# Approximate values from a learned model for real and hypothetical materials (not first-principles results)

Formula; Symmetry; System; Functional; Remark; Result
amorphous Si96Sc4 oxide; -; -; ML-DFT-HSE06; a learned potential made the glass; estimated band gap (tail states included) 6.26 eV
CaSb2O6(11-20) [P-31m]/Ca4Sb2S(001) [I4/mmm] heterointerface; -; -; ML-r2SCAN+rVV10 with HSE06 band edges; -; band offset VBM(CaSb2O6) − VBM(Ca4Sb2S) -3.98 eV
C6H18CoZnN4S5Sb2; No. 2; -; ML-r2SCAN+rVV10; -; estimated energy gap 1.62 eV
Sr2Mg2Cu2Ge3O12; P-1; -; ML-r2SCANh; -; low-frequency dielectric constant 9.5
NdCe12Sb3Te3As6S3; No. 187; -; ML-DFT-r2SCAN; -; ΔHf -1.78 eV per atom
RuZrTe; No. 129; -; ML-DFT-r2SCAN; -; ħω_p 2.72 eV
ZnOsSc; No. 189; -; ML-DFT-r2SCAN; -; room-temperature resistivity 59 uOhm cm
LiYF4(101) (scheelite type) with a Cu3Au(111) overlayer; -; -; ML-r2SCAN+rVV10 with HSE06 band edges; -; Schottky barrier Φn 4.41 eV
Al3MnLi3O7; No. 4; (100) surface; ML-DFT-r2SCAN; -; E_ads(N) from r2SCAN 1.32 eV
Pd; Fm-3m; dilute Ga solute; ML-DFT-r2SCAN; -; heat of solution ΔH_sol from the pure element -2.02 eV
VSO4·H2O; No. 15; -; ML-r2SCAN+U; -; effective mass (holes) 10.7 m_0
YbRbSb; No. 129; Vac_Yb defect, in the growth that favours it most; ML-r2SCAN with HSE06 band edges; further charges may be stable; formation energy ΔEf with the Fermi level at the center of the bandgap 1.18 eV
GaAs0.625P0.375/Al0.25Ga0.75P on GaP(001); -; -; ML-HSE06 + SOC; this method failed a lab check; band offset VBM(GaAs0.625P0.375) − VBM(Al0.25Ga0.75P) 0.64 eV
single-layer WSi2N4 in contact with Ga(010); -; -; ML-r2SCAN+rVV10 with HSE06 band edges; this method failed a lab check; Schottky barrier Φn 1.43 eV
Pt/c-BN(001) interface; -; -; ML-r2SCAN with HSE06 band edges; this method failed a lab check; Schottky barrier Φn 3.46 eV
TbCsSe2; No. 166; (10-14) surface, from the bulk band edges; ML-DFT-HSE06; 4f levels left out; IP 4.81 eV
a-HfSiO4–Sr3Pd interface; -; -; ML-DFT-r2SCAN; a learned potential made the glass; unrelaxed interfacial separation energy per unit area 2.30 J m-2
ZrSi2(001) [Cmcm] on Tm2O3(110) [Ia-3]; -; -; ML-r2SCAN+rVV10 with HSE06 band edges; "this method failed a lab check; 4f levels left out"; Schottky barrier Φn 1.66 eV
Ir3NiCoLa; No. 187; (10-11) surface; ML-DFT-r2SCAN; -; surface energy γ 2.15 J m-2
Ta0.72Ca0.23Ti0.05O2.13 glass; -; -; ML-r2SCAN+rVV10; a learned potential made the glass; energy of formation ΔEf -3.15 eV per atom
Al2Zn3Y3; No. 63; -; ML-DFT-r2SCAN; -; ΔHf -0.47 eV per atom
Cs10Ge4Te3; No. 111; -; ML-DFT-HSE06; -; estimated energy gap 1.65 eV
Sr7Sn2Nb4O21; R-3m; at 300 K; ML-DFT-r2SCAN; -; κ_lat without phonon-isotope scattering 2.41 W/m-K
AlInTeO6; No. 163; -; ML-DFT-r2SCAN; -; elastic shear modulus 94 GPa